Estimates, from a fitted model

compound | ML-estimated bulk modulus K [GPa]
CaFe2B2 | 108
GeBiO2Br | 48.0
Bi3Sb2PSe4O6 | 51
InTi15O30 | 195
KDyO2 | 86
ScN2 | 188
Pnma CoDyS3 | 89
Cr0.75Al0.25Cl3 | 16.6
FeCa2H6 | 62
AgTi2As3O12 | 97
Pm-3m CsI0.03Br0.97 | 15.6
Ta2GePdW10 | 290
WAs | 197
P21/c Sb2Se5 | 19.4
MgAs | 54
CaO7Se2 | 35.5
ScC0.799Ge0.141 | 129
KCsC2P2 | 14.6
CaHfGe0.6Si1.4O7 | 144
Zr2YbP2 | 109
Pr0.96Sr0.04 | 28.5
R-3 VWO3 | 207
Cs2Se | 13.8
Pm-3m Yb3BaO | 38.4
Ti3Se | 127
NdTiAsO0.9F0.1 | 101
ReZr3Nd3O14 | 155
Yb4Sr3S9 | 65
Bi0.92Mn0.08Re | 95
YSrC4N7 | 61
AgMg2Nd | 50
Im-3m Ti0.34Ni0.66 | 177